Rough figures, taken from calculations and perturbed at random.

Approximate r²SCAN (Ansatz, relaxing) segregation energy per defect for a Σ27(115) grain boundary in Cu with C in hole 1 and S for its roomy atom and its tight atom taken out: about -0.81 eV.
The approximate r²SCAN+rVV10 with HSE06 band edges prediction for the electron barrier from the lower sheet into the upper of the 2D heterostructure CdCl2/In2Se3-oct is about 1.52 eV.
Approximate HSE06 with spin–orbit coupling | the P-doped a-Ti0.50Si0.50/Si contact (wide sample 4, dopant on Si site 6 in plane 1, coordination: 4 Ti + 3 Si) | segregation energy from the bulk | about -0.93 eV
At the approximate DFT-HSE06 level, the migration barrier (within the (0 0 1) plane) for diffusion of interstitial chromium in O1 Zn1 (+3 charge state, unpaired electrons: 3) is 1.56 eV.
In the approximate r²SCAN+rVV10 with HSE06 band edges description of Y2Ge2O7(001) grown on SrNiF6(10-10), the valence offset (film less substrate) is 1.93 eV.
The table lists the approximate r²SCAN (Ansatz, on VASP's structure) shift of the electron barrier for B for Ge in plane 1 (site 3, with 1 Ti, 2 Ge and 1 Si as neighbours) at a contact of amorphous Ti0.33(Si,Ge)0.67 on Si0.5Ge0.5, sample 2 as about -0.18 eV.
